Formula, Space group, Method, Remark, Predicted bandgap energy [eV]
Sr₈Ga₂Ge₂Pt₁₆Rh, No. 21, ML-r2SCAN, -, 0.00
Mg6AgSn4Pd5, P2, ML-r2SCAN, -, 0.00
ScLaF₆, No. 12, ML-r²SCAN+rVV10, -, 7.07
CoRh₃Pt₂, No. 12, ML-r2SCAN, -, 0.00
Cs₄Rb₄Te, No. 87, ML-r2SCAN, -, 0.00
YTiFe₆Ru₅, No. 44, ML-r2SCAN, -, 0.00
RhAu₂Bi₄, No. 12, ML-r²SCAN+rVV10, -, 0.00
MnMoO₄, No. 63, ML-r²SCAN+U, -, 2.81
Na3Hg2NiCl9, P-3m1, ML-r²SCAN+U, -, 1.85
ordered Zn₂In₀.₅Ga₀.₅, No. 216, ML-revTPSS, -, 0.00
K2MnI2Br2, C2/m, ML-r²SCAN+U+rVV10, -, 3.80
Sn₂SbSe, No. 166, ML-r2SCAN, -, 0.00
BaRu₂Ga₂C, No. 123, ML-r2SCAN, -, 0.00
Ba₂Sr₃Ca₁₀Sc₅, No. 8, ML-r2SCAN, -, 0.00
Zr₂NbBeGa₅, No. 38, ML-r2SCAN, -, 0.00
KRbNa2Ga4Te4S4, C2/c, ML-r²SCAN+rVV10, -, 2.19
Na₇IO₆, No. 146, ML-r²SCAN+U, -, 2.10
Mg8Sc3TaV3BiO24, P1, ML-r2SCAN, -, 2.40
Hf₅Cr, No. 62, ML-r2SCAN, -, 0.00
Ni₃Rh₃Ga₂, No. 47, ML-r2SCAN, -, 0.00
MnRh2Al4, P4/mmm, ML-r2SCAN, -, 0.00
La9YbAs2Pt2S6, P4/mmm, ML-r²SCAN+rVV10, -, 0.00
CaRh6Ge4, P-6m2, ML-r2SCAN, -, 0.00
La2InAs3Pb3O15, C2/c, ML-r2SCAN, -, 3.71
IrMnGa, No. 15, ML-r²SCAN+rVV10, -, 0.00
Nb₄Sn, No. 11, ML-r2SCAN, -, 0.00
Sc3HfC2, P-3m1, ML-r2SCAN, -, 0.00
Li₂AcAsO, No. 63, ML-r2SCAN, -, 1.10
Rb₄Na₆Li₁₈Ce₅Ag₁₂O₃₀, No. 148, ML-r2SCAN, -, 1.51
Ca₂TmNbO₆, No. 44, ML-PBEsol, 4f levels left out, 3.17
Fe2NiSi6, Immm, ML-r2SCAN, -, 0.00
Sc₁₁Ti₇GaCu₁₇, No. 25, ML-r2SCAN, -, 0.00